compound	space group	theory	energy of the lowest non-ferromagnetic order relative to the ferromagnetic state [meV per magnetic atom]
CrZr17O36	P21/m, no. 11	ML-r2SCAN+U	0
CoTi3O6	Ia-3, no. 206	ML-DFT-r2SCAN	1
cubic BiMn7O12	-	ML-DFT-r2SCAN	20
Sr2Pb5Cu2S8	P-1, no. 2	ML-DFT-r2SCAN	-3
Y2MnAl3	P63/mmc, no. 194	ML-DFT-r2SCAN	-13
ZnMg17Ir6O36	P1	ML-DFT-r2SCAN	-32
Ga2Cu4Pt3S10	R3m	ML-DFT-r2SCAN	-1
MnFeSn2Pd4	Fm-3m, no. 225	ML-DFT-r2SCAN	9
USnO4	I41/a, no. 88	ML-r2SCAN+U	0
AlVCl6	P-31m, no. 162	ML-r2SCAN+U+rVV10	-1
Nb2Ni12P7	P-42m, no. 111	ML-DFT-r2SCAN	2
Ca5Ni4As6O24	I4122	ML-DFT-HSE06	-3
Al7CrSb16O48	Fmmm	ML-DFT-r2SCAN	-1
NaLaCuWO6	P21/m	ML-DFT-HSE06	-7
GdBrF2	Cmcm, no. 63	ML-DFT-r2SCAN	-1
pyrochlore gadolinium stannate	-	ML-r2SCAN+U	-3